# Approximate values from a learned model for possibly hypothetical materials (not calculations)

Formula, Space group, System, Functional, Remark, Result
Fm-3m GeTe(100) on F-43m BeTe(110), -, -, ML-r2SCAN+rVV10, this method failed a lab check, work of separation 0.3 J m-2
amorphous Cu71Mg29 oxide, -, -, ML-r2SCAN+rVV10, a learned potential made the glass, modulus of elasticity in tension 87 GPa
AlSb(110) contacted by YCu2, -, -, ML-DFT-r2SCAN, -, γ_int -0.3 J m-2
monoclinic NaZnPO4, "P21/c, No. 14", "substitutional gadolinium on the sodium site, growth conditions giving the lowest defect formation energy", ML-r2SCAN with HSE06 band edges, further charges may be stable, midgap formation energy 0.9 eV
orthorhombic La3AlTe6, "P21212, No. 18", -, ML-DFT-HSE06, -, predicted Eg 1.0 eV
cubic Zr3Tl2Rh, "Pm-3m, No. 221", (111)-oriented surface, ML-r2SCAN+rVV10, -, electron work function 3.9 eV
triclinic GaNb8Mo3O32, "P1, No. 1", -, ML-DFT-r2SCAN, -, shear modulus G 53 GPa
P42/mnm NiF2(110) on R-3m PtTe(0001), -, -, ML-r2SCAN+rVV10, this method failed a lab check, work of separation 0.4 J m-2
amorphous Ta-Si-Ti-O (cation ratio Ta:Si:Ti = 43:32:25), -, -, an ML model of a learned potential, -, density 4.7 g/cm³
SbI2, C2/c, "I migration by the vacancy mechanism, charge: -2, path: the easiest", ML-HSE06 on a learned potential's paths, -, migration energy barrier 0.4 eV
KLi2InCl6, R3, -, ML-DFT-r2SCAN, -, predicted Eg 4.4 eV
monolayer BiOBr on VSe2, -, -, ML-r2SCAN+rVV10, -, unrelaxed work of adhesion 0.2 J m-2
orthorhombic Ge4S9, "Pca21, No. 29", substitutional nitrogen on the sulfur site, ML-DFT-HSE06, further charges may be stable, acceptor level (−/0) above Ev 1.3 eV
cubic Sr4Sb3, "I-43d, No. 220", -, ML-r2SCAN+rVV10, -, plasma energy ħω_p 1.7 eV
Ba2Sr3As6O14, P-42m, -, ML-QSGW, -, predicted Eg 6.1 eV
monoclinic Cu2MoO3, "Pm, No. 6", -, ML-DFT-r2SCAN, -, room-temperature resistivity 28 μΩ cm